Estimates for ideal, clean interfaces

{"compound": "Ir (110)/CoGa (110) stack", "method": "ML-predicted r²SCAN+rVV10", "work of separation [J/m²]": 4.9}